Task: estimate the ML-r2SCAN result for monoclinic V5Mo2 [C2/m].
Answer: estimated bandgap 0.00 eV

Q: What does ML-r2SCAN+rVV10 give for S15H22N2 [P21]?
A: The effective hole mass is 11.6 m₀.